Surrogate-model predictions

Zr3GeO8(001) covered by LaBi(100) was studied in ML-predicted r2SCAN+rVV10 (remark: this method failed a lab check: work of separation), where its work of separation equals 1.33 J/m².
Al3Sc(111)/rutile-structured SiO2(100) was studied in ML-predicted r2SCAN+rVV10 (remark: this method failed a lab check: a work of adhesion's change between two substrates), where its work of separation equals 0.43 J/m².
Cmcm Hf3AlN(001) on Pm-3m BaMoO3(110) was studied in ML-predicted r2SCAN+rVV10, where its work of separation equals 2.4 J/m².
Within ML-predicted r2SCAN+rVV10, Sr(111)/KBr(110) (remark: this method failed a lab check: a work of adhesion's change between two substrates) is found to have a work of separation of 0.34 J/m².
Within ML-predicted r2SCAN+rVV10, Au(111)/B-terminated ZrB2(0001) (remark: this method has passed no lab check, and failed one on pairs that react) is found to have a work of separation of 2.75 J/m².
Cr(110)/Re-terminated ReB2(0001) was studied in ML-predicted r2SCAN+rVV10 (remark: this method has passed no lab check, and failed one on pairs that react), where its work of separation equals 5.43 J/m².
GaPO4(0001) covered by Au(110) was studied in ML-predicted r2SCAN+rVV10 (remark: this method failed a lab check: work of separation), where its work of separation equals 1.24 J/m².
Within ML-predicted r2SCAN+rVV10, SiO2(100) [I-42d] covered by Ti(10-11) (remark: this method failed a lab check: work of separation) is found to have a work of separation of 3.13 J/m².
Within ML-predicted r2SCAN+rVV10, CoGa3(001) covered by bcc W(100) is found to have a work of separation of 4.59 J/m².
Within ML-predicted r2SCAN+rVV10, HfSi2(021) covered by Pt2Si(101) is found to have a work of separation of 2.5 J/m².
SrCO3(001) covered by TaN(10-10) [P-62m] was studied in ML-predicted r2SCAN+rVV10 (remark: this method failed a lab check: work of separation), where its work of separation equals 2.18 J/m².
Within ML-predicted r2SCAN+rVV10, CaSO4(100) covered by Nb3Pt(111) (remark: this method failed a lab check: work of separation) is found to have a work of separation of 1.01 J/m².
CoB(210) covered by NdCd(100) was studied in ML-predicted r2SCAN+rVV10, where its work of separation equals 3.7 J/m².
Rh(110) covered by TiAl3(001) was studied in ML-predicted r2SCAN+rVV10, where its work of separation equals 5.2 J/m².
Pm-3m ThTe(110) on P4/mmm BaNb4O6(001) was studied in ML-predicted r2SCAN+rVV10, where its work of separation equals 1.7 J/m².
Within ML-predicted r2SCAN+rVV10, Sr(111) on Zr-ended ZrB2(0001) (aluminium diboride structure) (remark: this method has passed no lab check, and failed one on pairs that react) is found to have a work of separation of 1.73 J/m².
P4/mbm V3B2(201) on Pm-3m YbPd(110) was studied in ML-predicted r2SCAN+rVV10, where its work of separation equals 2.96 J/m².
Within ML-predicted r2SCAN+rVV10, P63/mmc ScTe(10-13) on P63/mmc Ru(10-11) is found to have a work of separation of 3.21 J/m².
NiAl(110) covered by Ti3Se4(10-10) was studied in ML-predicted r2SCAN+rVV10, where its work of separation equals 1.42 J/m².
Within ML-predicted r2SCAN+rVV10, In(001) covered by TiO(201) is found to have a work of separation of 1.63 J/m².
Within ML-predicted r2SCAN+rVV10, Pm-3m K3AuO(100) on Fm-3m LiCl(100) is found to have a work of separation of 0.26 J/m².
Within ML-predicted r2SCAN+rVV10, Pbam Y4C5(110) on P4/mmm NbRu(110) is found to have a work of separation of 3.14 J/m².
Within ML-predicted r2SCAN+rVV10, Na2Se(111) covered by PtTe2(0001) (remark: this method failed a lab check: work of separation) is found to have a work of separation of 0.28 J/m².
rhombohedral Ga2O3(0001) covered by Nb5N6(0001) was studied in ML-predicted r2SCAN+rVV10 (remark: this method failed a lab check: work of separation), where its work of separation equals 3.95 J/m².